These calculated values have been blurred a little, so none is exact.

The approximate HSE06 hybrid DFT result for the binding energy E_b (neutral pair from neutral constituents, positive if bound) of the Si_As–H_i complex in zinc blende BAs is 2.1 eV.
Density functional theory with approximate PBE0 puts the (−/2−) charge transition level above the VBM for Be on B's site next to Mg on B's site in h-BN (P63/mmc) (remark: Be_B–Mg_B(-1) has rearranged away from the named sites; Be_B–Mg_B(-2) has rearranged away from the named sites) at 3.1 eV.
Note on P63/mmc MoS2(0001) on P63/mmc WSe2(0001): band offset VBM(MoS2) − VBM(WSe2) with approximate r2SCAN+rVV10 with HSE06 band edges is about -0.83 eV.
Estimated Schottky barrier to the conduction band for TiAl(101) on AlF3(01−12) (rhombohedral trifluoride structure) (approximate r2SCAN+rVV10 with HSE06 band edges): 2.40 eV.
[approximate r2SCAN meta-GGA] The metastable (3+/2+) charge transition level above the VBM for the C_N–Sc_Al complex in w-AlN is 0.18 eV.
System: the Al2O3–crystalline Ta3AlN4 interface (remark: a learned potential made the glass); functional: approximate r2SCAN meta-GGA; ideal work of separation with unrelaxed surfaces: 2.1 J m⁻².
Result for the F_N–Sn_Ga complex in wurtzite GaN, approximate HSE06 hybrid DFT level, binding energy E_b (neutral pair from neutral constituents, positive if bound): 1.5 eV.
